Estimates from a network trained on simulations for materials that may not exist

an ML model of a learned potential gives amorphous As61Al39 oxynitride with 32% N a mass density of 3.78 g/cm3.
an ML model of a learned potential predicts that a-Ge22Si57As21 has a mass density of 4.11 g/cm3.
an ML model of a learned potential gives a-Si0.93La0.07O1.711N0.169 a mass density of 2.59 g/cm3.
an ML model of a learned potential gives a-Ga10Ge12Te78 a mass density of 5.41 g/cm3.
an ML model of a learned potential gives a-Ge7Sb10Se83 a mass density of 4.38 g/cm3.
an ML model of a learned potential gives amorphous Si66Al26Sc8 oxide a mass density of 2.39 g/cm3.
an ML model of a learned potential gives a-(SiO2)0.701(Y2O3)0.156(Ta2O5)0.091(Al2O3)0.052 a mass density of 3.79 g/cm3.
an ML model of a learned potential gives amorphous Sb21Si6Te64S9 a mass density of 5.45 g/cm3.
an ML model of a learned potential predicts that a-Ge18Sb10Te72 has a mass density of 5.58 g/cm3.
an ML model of a learned potential gives a-Si29Te71 a mass density of 4.38 g/cm3.
an ML model of a learned potential gives a-(Y2O3)0.374(La2O3)0.252(SiO2)0.374 a mass density of 5.02 g/cm3.
an ML model of a learned potential gives a-Si23Se57S20 a mass density of 2.93 g/cm3.